Ag(111) (Fm3̄m)/AlGa₃N₄(010) (Cm) [wurtzite (11-20)]
functional: ML-r2SCAN+rVV10
remark: this method failed a lab check
work of separation: 1.23 J m-2

YPO₄(110) (I4₁/amd)/ZnO(112̄0) (P6₃mc), coincidence cell 2
functional: ML-r2SCAN+rVV10
remark: this method failed a lab check
work of separation: 0.79 J m-2

TiTe₂(0001) (P3̄m1)/CdTe(110) (F4̄3m)
functional: ML-r2SCAN+rVV10
remark: this method failed a lab check
work of separation: 0.20 J m-2

PtGe₂(010) (Pnnm)/BeSe(110) (F4̄3m)
functional: ML-r2SCAN+rVV10
remark: this method failed a lab check
work of separation: 0.55 J m-2